Neural-network predictions for real and hypothetical materials (not first-principles results)

[ML-r2SCAN+rVV10] two-layer SnTeS (remark: this method failed a lab check): interfacial work of separation = 0.27 J m-2
[ML-r2SCAN+rVV10] two-layer NbFeSe₃ (remark: this method failed a lab check): interfacial work of separation = 0.32 J m-2